Machine-learning estimates, not calculations

With estimated r2SCAN+rVV10, we obtain for cubic FeSi (100) deposited on cubic ZnSe2 (100) a work of separation of 1.9 J/m².

With estimated r2SCAN+rVV10, we obtain for cubic ScRh3 (110) deposited on orthorhombic NdRhO3 (100) (remark: this method failed a lab check: work of separation) a work of separation of 3.4 J/m².

With estimated r2SCAN+rVV10, we obtain for Fm-3m TiC(100) on P6/mmm TiB2(0001) a work of separation of 4.9 J/m².

Calculations on tetragonal TiGa3 (001) deposited on TaN (10-10) (P-6m2) with estimated r2SCAN+rVV10 yield a work of separation of 2.4 J/m².

With estimated r2SCAN+rVV10, we obtain for Pm-3m CoGa(110) on C2/m TiO(001) a work of separation of 2.4 J/m².

With estimated r2SCAN+rVV10, we obtain for tetragonal PaAs2 (001) deposited on orthorhombic RuB2 (110) a work of separation of 2.2 J/m².

Calculations on hexagonal Ti (10-10) deposited on cubic PtAl (100) with estimated r2SCAN+rVV10 yield a work of separation of 3.9 J/m².

Calculations on tetragonal SrNb4O6 (001) deposited on tetragonal Zr3Te (100) with estimated r2SCAN+rVV10 yield a work of separation of 1.9 J/m².

Calculations on C2/m Nb2Se(001) on Fm-3m Co2MnGe(111) with estimated r2SCAN+rVV10 yield a work of separation of 2.6 J/m².

Calculations on tetragonal TiAlN2 (001) [rock salt (100)] deposited on tetragonal K2MgH4 (001) with estimated r2SCAN+rVV10 (remark: this method failed a lab check: work of separation) yield a work of separation of 0.9 J/m².

With estimated r2SCAN+rVV10, we obtain for hexagonal MnBi (10-10) deposited on SiC (110) (F-43m) (remark: this method failed a lab check: work of separation) a work of separation of 1.9 J/m².

With estimated r2SCAN+rVV10, we obtain for a film of Ce (001) on WSi-terminated W5Si3 (110) (remark: this method has passed no lab check, and failed one on pairs that react) a work of separation of 3.4 J/m².